Estimates, from a fitted model

Columns: ML-estimated volume per atom [Å³ per atom]; ML-estimated highest optical phonon frequency [cm⁻¹]
K₁.₈Cs₀.₂H₂SO₅ | 14.0, 2379
CeLiGa | 23, 331
EuAl3B4O12 (space group R32) | 9.0, 1324
SrYb6Si7O24 (space group P21/m) | 12.5, 1037
SrGa4Ir2 | 18.1, 244
K₃Y₀.₉₈Ce₀.₀₂As₂O₈ | 16.0, 903
MnCoO2 | 10.6, 498
CoV₄NdLa₃O₁₇ | 13.5, 900
FeIO | 21, 580
Nd₃RbP₆Si₂O₂₅ | 12.9, 1232
VCaSbS₅ | 23, 455
K3LaBr6 (space group Fm-3m) | 38, 183
Ca4Fe3H16Se4F4 | 11.8, 1868
CaIr0.34Rh0.66O3 | 11.3, 680
Tl3SiTe3 (space group P21/c) | 33, 339
AlS2NF4 | 16.5, 1293
HgNa₂Ge₄Se₈ | 26, 297
CdLa₂O₄ | 16.2, 552
Cd₂GaInO₅ | 13.2, 643
Mn₃SMo₂O₁₁ | 13.9, 1050
CuAl2As2H6O12 | 9.7, 2532
H₇C₆IBrNO₄ | 12.6, 3248
Ba₀.₀₄Sr₀.₉₆O | 17.3, 291
AlGaSIBr3 | 32, 535
Tb₂Bi₄O₉ | 16.0, 648
BaNdAgGe3O9 | 15.2, 884
CeSb₆ | 29, 167
Cs12H4Pb3O11 | 25, 1429
V3CP | 11.4, 660
VLiK₂Br₂O₉ | 15.6, 915
V₂Mg₂Na₄GeO₁₁ | 12.6, 925
Ni₈In₂₈LaK₃ | 23, 219